Estimates, from a fitted model

# ML-estimated static relative permittivity; ML-estimated Debye temperature Θ_D [K]; ML-estimated shear modulus [GPa]
Ba$_2$YbNbHo$_{0.0005}$Ce$_{0.0175}$O$_{6.04}$ 34.5, 401, 72
Mg1.728Dy0.072Fe0.22SiO4 7.7, 709, 77
CaSn$_{0.26}$Ti$_{0.74}$O$_3$ 102, 608, 90
Ba2In0.25Al0.75NbMo0.02O6.06 27.3, 485, 90
LaHSO5 9.6, 398, 32
P21/c Pr2MnCoO6 18.0, 410, 67
CaTaTeNO$_4$ 22.9, 285, 34
Si$_3$Sb$_4$O$_{12}$ 9.6, 401, 41
Hg5Br1.8Cl0.2O4 12.2, 137, 14
Sr$_{0.76}$Ca$_{0.24}$TiO$_3$ 356, 553, 110
BaTb$_2$Fe$_2$O$_7$ 23.1, 432, 71
Na$_{0.99}$Rb$_{0.01}$AuO$_2$ 8.9, 272, 31
BaTa4Mn4O15 30.5, 410, 72
Ba$_2$LaTaO$_6$ 39.7, 322, 47
CeLaMoO$_6$ 16.3, 350, 41
Cs4CuPb2O7 10.3, 168, 13